{"compound": "InPaO4", "space_group": "P2/c", "method": "ML-r²SCAN", "E_form [eV/atom]": -3.0}
{"compound": "rhombohedral N4Te3", "space_group": "R-3m", "method": "ML-r²SCAN+rVV10", "modulus of elasticity in shear [GPa]": 23}
{"compound": "rhombohedral TiGeCl6", "space_group": "R3", "method": "ML-r²SCAN", "electronic part of the relative permittivity at the r²SCAN level": 4.9}
{"compound": "(101) tetragonal TaInBi3P3S13 surface", "space_group": "P4/nmm", "method": "an ML model of the study of adsorption in HSE06 (starting from r²SCAN's structures)", "CO adsorption energy (HSE06) [eV]": -0.3}
{"compound": "YAgZnSeO6", "space_group": "P21", "method": "ML-HSE", "predicted electronic band gap [eV]": 2.6}
{"compound": "cubic Yb4As3", "method": "ML-r²SCAN+rVV10", "E_form [eV/atom]": -1.5}
{"compound": "orthorhombic Zr7Mn14Al7Ni7B3", "space_group": "Amm2", "system": "neutral V_Al, Al-rich", "method": "ML-r²SCAN", "E_form [eV]": 2.6}
{"compound": "monoclinic K2GaAlSe4", "space_group": "C2/c", "system": "Al_i", "method": "ML-r²SCAN+rVV10 with HSE06 band edges", "remark": "further charges may be stable", "(+/0) donor level above the valence band [eV]": 2.2}
{"compound": "Sb(0001)/monolayer SnS", "method": "ML-r²SCAN+rVV10", "rigid work of separation [J/m²]": 0.3}
{"compound": "Sc2RhZn3", "space_group": "R-3m", "method": "ML-r²SCAN", "modulus of elasticity in shear [GPa]": 55}
{"compound": "Ba3Cu2O5", "space_group": "Cm", "method": "ML-r²SCAN", "conduction-band effective mass [m_e]": 3}
{"compound": "triclinic Li4WO5", "space_group": "P-1", "method": "ML-r²SCAN+U", "bulk modulus [GPa]": 88}
{"compound": "tetragonal NbZn2Bi3Au6", "space_group": "I4/mmm", "method": "ML-r²SCAN", "modulus of elasticity in shear [GPa]": 20}
{"compound": "monoclinic Y5LaN6", "space_group": "C2/m", "system": "at 300 K", "method": "ML-r²SCAN", "κ_lat without phonon-isotope scattering [W/(m·K)]": 6}
{"compound": "hexagonal WSe2(0001)/cubic KBr(100) junction", "method": "ML-r²SCAN+rVV10 with HSE06 band edges", "VBO (film − the substrate) [eV]": 1.6}
{"compound": "monoclinic LiYO2", "space_group": "P21/c", "method": "ML-r²SCAN", "effective mass (holes) [m_e]": 2.1}
{"compound": "Ba2YOsTe6", "space_group": "P21/c", "method": "ML-r²SCAN", "E_form [eV/atom]": -1.2}
{"compound": "triclinic Li6PrSb2NO11", "space_group": "P-1", "system": "at 300 K", "method": "ML-r²SCAN", "κ_lat without phonon-isotope scattering [W/(m·K)]": 2.5}
{"compound": "triclinic C24H34N2O10", "space_group": "P-1", "method": "ML-r²SCAN+rVV10, quasi-harmonic to first order", "average linear CTE at 300 K (r2SCAN) [10⁻⁶/K]": 22}
{"compound": "TaW4Sb", "space_group": "I4/mmm", "method": "ML-r²SCAN", "Drude plasma energy ħΩ_p [eV]": 4.1}
{"compound": "orthorhombic Ge4GaSb", "space_group": "Pmmm", "method": "ML-r²SCAN+rVV10", "bulk modulus [GPa]": 64}
{"compound": "tetragonal indium sulfide", "system": "Mg_In", "method": "ML-HSE", "remark": "further charges may be stable", "(+/0) donor level above the valence band [eV]": 0.4}
{"compound": "In0.125Ga0.875As0.5625Sb0.4375/Al0.5625In0.4375As, pseudomorphic on InP(001)", "method": "ML-HSE06 + SOC", "remark": "this method failed a lab check", "CBO (second layer − the first layer) [eV]": 0.2}
{"compound": "monoclinic NaAg2P3Se9", "space_group": "C2/m", "method": "ML-r²SCAN+rVV10", "E_form [eV/atom]": -0.2}
{"compound": "Pb0.5Ba0.5SnO3/Sr0.5Ba0.5HfO3, pseudomorphic on BaHf0.25Ti0.75O3(001)", "method": "an ML model of a dielectric-dependent hybrid + SOC", "remark": "this method failed a lab check", "VBO (first layer − the second layer) [eV]": 0.4}
{"compound": "AlGaAs2(001) with a Cr3Si overlayer", "method": "ML-r²SCAN", "interfacial energy γ [J/m²]": 2.1}
{"compound": "(01-12) rhombohedral KTl2Sn2As2Ru3 surface", "space_group": "R3", "method": "ML-r²SCAN+rVV10", "work function Φ [eV]": 3.7}
{"compound": "amorphous Zr81La19 oxide", "method": "ML-r²SCAN+rVV10", "remark": "a learned potential made the glass", "per-atom formation energy [eV/atom]": -3.7}
{"compound": "Ga0.4375In0.5625As/In0.375Al0.625As0.75P0.25, pseudomorphic on GaSb(110)", "method": "ML-HSE06 + SOC", "remark": "this method failed a lab check", "CBO (second layer − the first layer) [eV]": 0.7}
{"compound": "tetragonal HfSiS(001)/cubic Dy2O3(110) contact", "method": "ML-r²SCAN+rVV10 with HSE06 band edges", "remark": "this method failed a lab check; 4f levels left out", "electron injection barrier [eV]": 3.3}
{"compound": "CuSiAsS", "space_group": "R3m", "method": "ML-r²SCAN", "E_form [eV/atom]": -0.3}
{"compound": "NiB on InAlP2(001)", "method": "ML-r²SCAN", "interfacial energy γ [J/m²]": 0.9}